Estimates, from a fitted model

# ML-estimated modulus of rigidity [GPa]; ML-estimated atomic volume [Å³/atom]; ML-estimated Young's modulus [GPa]; ML-estimated thermal conductivity κ [W/(cm K)]; ML-estimated highest zone-centre phonon frequency [meV]
CePdC2: 53 15.08 140 0.058 155
V2CuNiO7 [C2]: 35.9 12.16 97 0.0225 121
Hf2.03Ni2Sn0.97: 72 16.81 197 0.160 31.3
lutetium sesquiselenide (Lu2Se3): 28.7 27.0 74 0.0308 24.7
KSi0.19Ge0.81: 8.7 32.0 21.5 0.0076 50.9
YNi1.09In3.91: 36.2 21.3 96 0.307 26.3
EuH2Se1.9Te0.1O6: 19.3 13.24 50 0.0185 197
Ce2Pd3Cu9As7: 34.2 16.14 94 0.092 29.9
Na8ZnTcO7F3: 27.5 12.62 70 0.0172 92.7
V2Mo: 57 14.34 153 0.494 39.3
Nb2MoGe: 105 16.34 280 0.158 34.7
Cu0.9Rb0.1AlS2: 32.1 19.06 84 0.0192 57.4
NbVCr2O8 [No. 136]: 93 10.82 234 0.0414 109
NaZnH3: 15.8 11.98 38.6 0.0218 197
Li6As: 13.6 17.40 31.4 0.226 48.3
Nd6Ba3Al6Pd2O23: 76 13.01 196 0.0215 95.7